Estimated by a model fitted to DFT

ML-r2SCAN+rVV10 predicts that Nowotny–Juza LiZnP(110) grown on tetragonal BaCu2O2(100) has an ideal work of separation (W_sep) of 1 J/m^2.

ML-r2SCAN+rVV10 gives cubic LaS(100) grown on orthorhombic Ir2Si(001) an ideal work of separation (W_sep) of 2.86 J/m^2.

ML-r2SCAN+rVV10 gives tetragonal TiH2(101) grown on rhombohedral B6As(01-12) (remark: this method failed a lab check: work of separation) an ideal work of separation (W_sep) of 2.83 J/m^2.

ML-r2SCAN+rVV10 predicts that NaCl-type GdSb(100) grown on monoclinic Ga2S3(010) (remark: this method failed a lab check: work of separation) has an ideal work of separation (W_sep) of 0.81 J/m^2.

ML-r2SCAN+rVV10 gives B1 LaBi(100) grown on tetragonal SnO2(100) (remark: this method failed a lab check: work of separation) an ideal work of separation (W_sep) of 1.52 J/m^2.

ML-r2SCAN+rVV10 predicts that P6/mmm LaCu2(10-11) on Cmcm Ca3VN3(001) (remark: this method failed a lab check: work of separation) has an ideal work of separation (W_sep) of 1.59 J/m^2.

ML-r2SCAN+rVV10 gives spinel ZnRh2O4(100) grown on hexagonal InN(11-20) an ideal work of separation (W_sep) of 2.67 J/m^2.

ML-r2SCAN+rVV10 gives D019 Ti3Al(10-10) grown on hexagonal ScB2(11-20) an ideal work of separation (W_sep) of 3.76 J/m^2.

ML-r2SCAN+rVV10 predicts that P63/mmc ZrNi3(10-11) on P63/mmc RhTe(10-11) has an ideal work of separation (W_sep) of 3.07 J/m^2.

ML-r2SCAN+rVV10 gives C2/c Pd5B2(201) on Pm-3m TmAu(111) an ideal work of separation (W_sep) of 3.28 J/m^2.

ML-r2SCAN+rVV10 predicts that orthorhombic Sr2PdO3(001) grown on trigonal CaMg2Sb2(0001) has an ideal work of separation (W_sep) of 1.25 J/m^2.

ML-r2SCAN+rVV10 gives cubic LiZn(111) grown on rhombohedral CaCN2(01-12) (remark: this method failed a lab check: work of separation) an ideal work of separation (W_sep) of 0.8 J/m^2.

ML-r2SCAN+rVV10 predicts that cubic YMg(111) grown on anti-Ruddlesden-Popper Na4OI2(001) (remark: this method failed a lab check: work of separation) has an ideal work of separation (W_sep) of 0.45 J/m^2.

ML-r2SCAN+rVV10 predicts that Fm-3m Cu(110) on Pnma YScO3(100) (remark: this method failed a lab check: work of separation) has an ideal work of separation (W_sep) of 1.3 J/m^2.

ML-r2SCAN+rVV10 gives trigonal CaCd2As2(10-11) grown on trigonal SrMg2As2(10-11) an ideal work of separation (W_sep) of 1.26 J/m^2.

ML-r2SCAN+rVV10 predicts that the TaN-terminated Ta2N(10−11)–Pt(111) interface (remark: this method has passed no lab check, and failed one on pairs that react) has a separation work of 3.88 J/m^2.